Compound	Symmetry	System	Theory	Isotropic surface stress f (tensile positive) [N/m]
Pr3LuAsO(10-1) surface	P21/m, no. 11	-	ML-r2SCAN+rVV10	0.68
C24H30S2Se4(101) surface	P-1, no. 2	-	ML-r2SCAN+rVV10	0.14
LaGa2(111) surface	Fd-3m, no. 227	-	ML-DFT (r2SCAN)	1.67
Eu2RhO4(101) surface	I41/acd, no. 142	-	ML-DFT (r2SCAN)	0.82
Mg7Mn	C2/m	(201) surface	ML-DFT (r2SCAN)	0.73
iron antimonate (FeSbO4)	C2/m, no. 12	(001)-oriented surface	ML-r2SCAN+U	2.55
zircon-type ytterbium arsenate(101) surface	-	-	ML-DFT (r2SCAN)	0.43
Bi3LuO6(110) surface	Cmc21, no. 36	-	ML-DFT (r2SCAN)	0.09
GaTeS3(001) surface	P21/m, no. 11	-	ML-r2SCAN+rVV10	0.07
Y4In14Ag7Pd10(1-11) surface	P1, no. 1	-	ML-DFT (r2SCAN)	1.25
Sr2Zr7O16(10-11) surface	R-3, no. 148	-	ML-DFT (r2SCAN)	1.69
SnSiO4(061) surface	Cmmm, no. 65	-	ML-DFT (r2SCAN)	1.19
NaGaAs(101) surface	C2/m, no. 12	-	ML-DFT (r2SCAN)	0.32
Ce3Mo5	Cmcm	(110) surface	ML-DFT (r2SCAN)	1.39
Y2Fe17(01-12) surface	R-3m, no. 166	-	ML-DFT (r2SCAN)	1.11
Mg3Ga3P5(10-14) surface	R-3c, no. 167	-	ML-r2SCAN+rVV10	0.58